Estimated by a model fitted to DFT

[ML-estimated HSE06] theta-Al2O3, Ca_Al-Sc_Al complex: complex binding energy with E_F at the valence band's top = 0.11 eV
[ML-estimated HSE06] Si2N2O (Cmc21), P_Si-Be_i complex (remark: shallow levels aren't counted): energy of the -1/-3 transition below the conduction band bottom = 0.61 eV